Surrogate-model predictions for possibly hypothetical materials (not simulated directly).

[ML-r2SCAN] amorphous Zr55P22Hf23 (remark: a learned potential made the glass): formation energy = -0.6 eV/atom
[ML-HSE06 + SOC] In₀.₅₆₂₅Ga₀.₄₃₇₅As₀.₀₆₂₅P₀.₉₃₇₅/Al₀.₅Ga₀.₅As₀.₇₅P₀.₂₅, strained to AlAs₀.₁₈₇₅P₀.₈₁₂₅ (001) (remark: this method failed a lab check): valence band offset of In₀.₅₆₂₅Ga₀.₄₃₇₅As₀.₀₆₂₅P₀.₉₃₇₅ with respect to Al₀.₅Ga₀.₅As₀.₇₅P₀.₂₅ = 0.0 eV
[ML-r2SCAN] Rh₂PdSn [I4/mmm], neutral v_Sn defect, tin-rich environment: defect formation energy = 3.6 eV
[ML-r2SCAN] C₉H₄N₃OSTl (001) surface [P2₁/c]: ionization energy = 5.4 eV
[ML-r²SCAN+rVV10] MoO₂ (001) [P4₂/mnm]/CuInSe₂ (110) [I4̄2d] interface (remark: this method failed a lab check): work of separation = 0.9 J/m^2
[ML-r²SCAN+rVV10] MgPbSiO₅ [P1]: predicted band gap = 1.6 eV
[ML-r2SCAN] Sr₂UO₂N₂ [I4/mmm]: predicted band gap = 1.1 eV
[ML-r²SCAN+rVV10 with HSE06 band edges] Li₃NbO₄ (110) [I4̄3m] on top of Ge (100) [Fd3̄m]: valence band offset of Li₃NbO₄ with respect to Ge = -4.2 eV
[ML-r2SCAN] TaNbCo₃P₂ [P6₃/mcm]: predicted band gap = 0.0 eV
[ML-HSE06] CuFeInO₄ [Cm]: predicted band gap = 2.8 eV
[ML-DD-RSH-CAM] aluminium orthoborate (AlBO₃) [R3̄c], Oᵢ defect (remark: further charges may be stable): transition level ε(+1/0) measured from the VBM = 2.3 eV
[ML-r²SCAN+rVV10, quasi-harmonic to first order] BeZnTe2 [P-4m2]: αV/3 at 300 K (r2SCAN) = 8 ppm/°C